- NiDyAtO6 (P312, trigonal): ML-r2SCAN+U shifted to the HSE06 gap refractive index in the long-wavelength limit 2.19
- Bi3RbSe2S3 (C2/m, monoclinic): ML-r2SCAN+rVV10 and r2SCAN effective mass of the electron polaron 0.371 m₀
- Co9NiNb2 (P4/mmm, tetragonal): ML-DFT-r2SCAN mean sound velocity v_m 3.50 km s⁻¹
- VSr2N3 (Cmc2_1, orthorhombic): ML-DFT-r2SCAN largest shear piezoelectric modulus d 25.1 pC/N
- Al(111) on an orthorhombic perovskite-type YAlO3(010) substrate: ML-r2SCAN+rVV10 (remark: this method failed a lab check) contact angle 28 degrees
- HfZr2Bi (P4/mmm): ML-DFT-r2SCAN VLT (10 nm film) 22.1 %
- KLi2AcBi2 (P-3m1): ML-r2SCAN+rVV10 shifted to the HSE06 gap direct absorption onset at α = 1 μm⁻¹ 1.41 eV
- Mo2Ga5Ti5Zr2 (P4/mbm, tetragonal): ML-DFT-r2SCAN F_vib including zero-point energy at 200 K 16.4 meV/atom
- AuMg (P4/mmm, tetragonal): ML-DFT-r2SCAN DOS at E_F with SOC 0.276 per eV per atom
- Mg7S8TmO32 (P-1): ML-r2SCAN+U modulus of elasticity 111 GPa
- Ru5V4Mg (P4/mmm, tetragonal): ML-DFT-r2SCAN average interband contribution to Im(ε) in the 800–2500 nm range 40.3
- ZrO5S (C2/c, monoclinic): ML-r2SCAN shifted to the HSE06 gap birefringence at a wavelength of 589 nm 0.176